Surrogate-model predictions

- orthorhombic VB (010)/FeSi-type PdGa (100) junction: ML-estimated r2SCAN+rVV10 interface separation energy 3.5 J/m²
- Pm-3m TiIr3(110) on Cmcm TiSi2(021): ML-estimated r2SCAN+rVV10 interface separation energy 5.3 J/m²
- hexagonal WN (0001)/tetragonal Ta5Si3 (101) junction: ML-estimated r2SCAN+rVV10 interface separation energy 6.2 J/m²
- P6/mmm ScB2(0001) on I-4 Zr3Te(110): ML-estimated r2SCAN+rVV10 interface separation energy 7.5 J/m²
- tetragonal BaSe3 (001)/t-HfO2 (001) junction: ML-estimated r2SCAN+rVV10 interface separation energy 0.6 J/m²
- B2 HoHg (110)/tetragonal NbP (101) junction: ML-estimated r2SCAN+rVV10 interface separation energy 2.8 J/m²
- rhombohedral double perovskite Ba2BiSbO6 (11-20)/tetragonal Ba2CaWO6 (112) junction: ML-estimated r2SCAN+rVV10 interface separation energy 2.3 J/m²
- Pm-3m ScAl3(110) on Fm-3m CrN(100): ML-estimated r2SCAN+rVV10 (remark: this method failed a lab check: work of separation) interface separation energy 2.1 J/m²
- hexagonal Ru2B3 (10-11)/trigonal Ta2C (10-10) junction: ML-estimated r2SCAN+rVV10 interface separation energy 6.1 J/m²
- monoclinic NdS2 (100)/tetragonal PbTiO3 (100) junction: ML-estimated r2SCAN+rVV10 interface separation energy 1.4 J/m²
- trigonal Co2AlSi2 (0001)/cubic ZnS (111)A junction: ML-estimated r2SCAN+rVV10 (remark: this method failed a lab check: work of separation) interface separation energy 1.2 J/m²
- orthorhombic YGe (111)/L21 Co2MnSn (100) junction: ML-estimated r2SCAN+rVV10 interface separation energy 3.2 J/m²
- bcc Cr (100)/hexagonal Ti (0001) junction: ML-estimated r2SCAN+rVV10 interface separation energy 3.6 J/m²
- P63/mmc K3As(10-10) on R-3c InF3(01-12): ML-estimated r2SCAN+rVV10 interface separation energy 1.3 J/m²
- B2 ThTe (100)/orthorhombic YGe (001) junction: ML-estimated r2SCAN+rVV10 interface separation energy 2.3 J/m²
- MAX-phase Zr2InN (0001)/cubic PbS (110) junction: ML-estimated r2SCAN+rVV10 (remark: this method failed a lab check: work of separation) interface separation energy 2.9 J/m²
- cubic LaCd (110)/cubic GaP (110) junction: ML-estimated r2SCAN+rVV10 (remark: this method failed a lab check: work of separation) interface separation energy 2 J/m²
- B3 BeTe (110)/tetragonal Dy2O2Te (103) junction: ML-estimated r2SCAN+rVV10 interface separation energy 0.6 J/m²
- Pm-3m CoAl(110) on P-6m2 GaSe(0001): ML-estimated r2SCAN+rVV10 (remark: this method failed a lab check: work of separation) interface separation energy 0.5 J/m²
- ζ-Fe2N-type W2C (010)/cubic YPt3 (111) junction: ML-estimated r2SCAN+rVV10 interface separation energy 4.4 J/m²
- hexagonal Zr5Al3C (10-10)/hexagonal Ru (10-10) junction: ML-estimated r2SCAN+rVV10 interface separation energy 4.6 J/m²
- Os (0001)/rutile-structured SiO2 (110) interface: ML-estimated r2SCAN+rVV10 (remark: this method failed a lab check: a work of adhesion's change between two substrates) work of interfacial separation per unit area 1 J/m²
- SiO2 (101) (I-42d)/β-TeO3 (0001) junction: ML-estimated r2SCAN+rVV10 interface separation energy 3.2 J/m²
- Pnnm CuSe2(001) on Pnna BiNbO4(110): ML-estimated r2SCAN+rVV10 (remark: this method failed a lab check: work of separation) interface separation energy 0.6 J/m²